Rough figures, taken from calculations and perturbed at random

formula	symmetry	case	theory	migration barrier height along [1 0 1] [eV]
HfO2	P2_1/c, monoclinic	migration of the Sn interstitial, monoclinic, neutral charge state	approximate r2SCAN	2.06